1. CuZn (110) on a SrSnO3 (001) (orthorhombic perovskite type) substrate: ML-r2SCAN+rVV10 with HSE06 band edges Schottky barrier to the conduction band 0.3 eV
2. Pb (111) on a Ta2O5 (100) (B-type pentoxide type) substrate: ML-r2SCAN+rVV10 with HSE06 band edges Schottky barrier to the conduction band 0.4 eV
3. Cu3Au(111) on ZrO2(001) (tetragonal zirconia structure): ML-r2SCAN+rVV10 with HSE06 band edges Schottky barrier to the conduction band 1.2 eV
4. Pt (001) on an YOF (0001) (rhombohedral oxyfluoride type) substrate: ML-r2SCAN+rVV10 with HSE06 band edges Schottky barrier to the conduction band 4.3 eV
5. Ni (001) on an YAlO3 (001) (orthorhombic perovskite type) substrate: ML-r2SCAN+rVV10 with HSE06 band edges Schottky barrier to the conduction band 3.5 eV
6. Bi (0001) on an YVO4 (110) (zircon type) substrate: ML-r2SCAN+rVV10 with HSE06 band edges Schottky barrier to the conduction band 0.3 eV
7. Ca (001) on a Ta2O5 (111) (B-type pentoxide type) substrate: ML-r2SCAN+rVV10 with HSE06 band edges Schottky barrier to the conduction band 0.4 eV
8. K(110) on ZrO2(001) (tetragonal zirconia structure): ML-r2SCAN+rVV10 with HSE06 band edges Schottky barrier to the conduction band 0.5 eV
9. Pd (001) on a La2O3 (0001) (A-type sesquioxide type) substrate: ML-r2SCAN+rVV10 with HSE06 band edges Schottky barrier to the conduction band 2.8 eV
10. CuZn (110) on a LiNbO3 (11−20) (lithium niobate type) substrate: ML-r2SCAN+rVV10 with HSE06 band edges Schottky barrier to the conduction band 0.7 eV
11. CuZn(110) on MgTiO3(0001) (ilmenite structure): ML-r2SCAN+rVV10 with HSE06 band edges Schottky barrier to the conduction band 2.0 eV
12. CuZn (110) on a MgWO4 (−111) (wolframite type) substrate: ML-r2SCAN+rVV10 with HSE06 band edges Schottky barrier to the conduction band 0.7 eV
13. Ca(111) on Mg2SiO4(100) (olivine structure): ML-r2SCAN+rVV10 with HSE06 band edges Schottky barrier to the conduction band 1.6 eV
14. CuPd(110) on ZrO2-ended BaZrO3(001) (cubic perovskite structure): ML-r2SCAN+rVV10 with HSE06 band edges Schottky barrier to the conduction band 2.1 eV
15. W (110) on a SiC (10−10) (4H structure) substrate: ML-r2SCAN+rVV10 with HSE06 band edges Schottky barrier to the conduction band 1.5 eV
16. RuAl (110) on a Sr-terminated SrSnO3 (010) (orthorhombic perovskite type) substrate: ML-r2SCAN+rVV10 with HSE06 band edges Schottky barrier to the conduction band 0.2 eV
17. Cr (110) on a HfGeO4 (001) (scheelite type) substrate: ML-r2SCAN+rVV10 with HSE06 band edges Schottky barrier to the conduction band 1.9 eV
18. Tl (0001) on an Al2O3 (100) (β-gallia structure) substrate: ML-r2SCAN+rVV10 with HSE06 band edges Schottky barrier to the conduction band 2.1 eV
19. Nb (110) on a La-terminated La2SiO5 (010) (X1 oxyorthosilicate type) substrate: ML-r2SCAN+rVV10 with HSE06 band edges Schottky barrier to the conduction band 1.7 eV
20. Al (001) on a SiO2 (001) (α-cristobalite structure) substrate: ML-r2SCAN+rVV10 with HSE06 band edges Schottky barrier to the conduction band 2.8 eV
21. Nb (110) on a HfGeO4 (001) (scheelite type) substrate: ML-r2SCAN+rVV10 with HSE06 band edges Schottky barrier to the conduction band 1.8 eV
22. Al3Sc (111) on a MoO3 (100) (molybdite type) substrate: ML-r2SCAN+rVV10 with HSE06 band edges Schottky barrier to the conduction band 0.3 eV
23. Rh(111) on PbF2(111) (fluorite structure): ML-r2SCAN+rVV10 with HSE06 band edges Schottky barrier to the conduction band 2.7 eV
24. Rh(111) on MgTiO3(0001) (ilmenite structure): ML-r2SCAN+rVV10 with HSE06 band edges Schottky barrier to the conduction band 2.3 eV
25. Pt3Sn (111) on a TiO2-terminated BaTiO3 (001) (cubic perovskite type) substrate: ML-r2SCAN+rVV10 with HSE06 band edges Schottky barrier to the conduction band 0.4 eV
26. TiN (001) on a SrMoO4 (112) (scheelite type) substrate: ML-r2SCAN+rVV10 with HSE06 band edges Schottky barrier to the conduction band 0.5 eV
27. Co (0001) on a ZnO (10−10) (wurtzite type) substrate: ML-r2SCAN+rVV10 with HSE06 band edges Schottky barrier to the conduction band 0.1 eV
28. Ir(001) on SrO-ended SrTiO3(001) (cubic perovskite structure): ML-r2SCAN+rVV10 with HSE06 band edges Schottky barrier to the conduction band 1.0 eV
29. CuZn (110) on a HfSiO4 (100) (zircon type) substrate: ML-r2SCAN+rVV10 with HSE06 band edges Schottky barrier to the conduction band 2.6 eV
30. Ir (001) on a PbF2 (110) (fluorite type) substrate: ML-r2SCAN+rVV10 with HSE06 band edges Schottky barrier to the conduction band 2.9 eV
31. Ir (111) on a BeO (10−10) (wurtzite type) substrate: ML-r2SCAN+rVV10 with HSE06 band edges Schottky barrier to the conduction band 6.0 eV
32. Pb(111) on GeO2(100) (rutile structure): ML-r2SCAN+rVV10 with HSE06 band edges Schottky barrier to the conduction band -0.3 eV